# Machine-learning estimates for possibly hypothetical materials (not calculations)

With ML-r2SCAN+rVV10, we obtain for Sr2Ca2Sb2AsPO6 in P-6m2 (remark: without LO-TO splitting) a highest phonon wavenumber at q = 0 (without LO–TO splitting) of 855 1/cm. With ML-r²SCAN, we obtain for orthorhombic ZnCd3O4 in Pmn21, No. 31 (remark: without LO-TO splitting) a highest phonon wavenumber at q = 0 (without LO–TO splitting) of 513 1/cm. With ML-r²SCAN, we obtain for monoclinic Ga4InAgSe8 in C2, No. 5 (remark: without LO-TO splitting) a highest phonon wavenumber at q = 0 (without LO–TO splitting) of 266 1/cm. Calculations on hexagonal Ni5FeGe3 in P63/mcm, No. 193 with ML-r²SCAN (remark: without LO-TO splitting) yield a highest phonon wavenumber at q = 0 (without LO–TO splitting) of 311 1/cm. With ML-r²SCAN, we obtain for rhombohedral Y2LiO2N in R3m, No. 160 (remark: without LO-TO splitting) a highest phonon wavenumber at q = 0 (without LO–TO splitting) of 633 1/cm. Calculations on orthorhombic WGa2MoO8 in Cmmm, No. 65 with ML-r2SCAN+U (remark: without LO-TO splitting) yield a highest phonon wavenumber at q = 0 (without LO–TO splitting) of 851 1/cm. Calculations on orthorhombic Bi3Mg3SbP7O27 in Pmm2, No. 25 with ML-r²SCAN (remark: without LO-TO splitting) yield a highest phonon wavenumber at q = 0 (without LO–TO splitting) of 1207 1/cm. With ML-r2SCAN+U, we obtain for monoclinic CaBaAsF7 in P2/c, No. 13 (remark: without LO-TO splitting) a highest phonon wavenumber at q = 0 (without LO–TO splitting) of 557 1/cm. With ML-r²SCAN, we obtain for triclinic Ta4Lu6Y6Ba10O43 in P1, No. 1 (remark: without LO-TO splitting) a highest phonon wavenumber at q = 0 (without LO–TO splitting) of 882 1/cm. With ML-r2SCAN+rVV10, we obtain for orthorhombic Ta2NdO6F in Imma, No. 74 (remark: without LO-TO splitting) a highest phonon wavenumber at q = 0 (without LO–TO splitting) of 927 1/cm. Calculations on SrSCl in Immm with ML-r2SCAN+rVV10 (remark: without LO-TO splitting) yield a highest phonon wavenumber at q = 0 (without LO–TO splitting) of 446 1/cm. Calculations on cubic Ba3MgO4 in P-43m, No. 215 with ML-r²SCAN (remark: without LO-TO splitting) yield a highest phonon wavenumber at q = 0 (without LO–TO splitting) of 504 1/cm.